These calculated values have been blurred a little, so none is exact

When the Sr_Hf-H_i pair in monoclinic HfO2 is calculated with approximate HSE06, the energy of the -1/-3 transition above the valence band top is 4.51 eV.